Values estimated by a neural network for materials that may not exist:

[ML-HSE] CuZnSiSe3 (Cm), Fe_Zn center (remark: further charges may be stable): transition level above valence band (+1/0) = 0.01 eV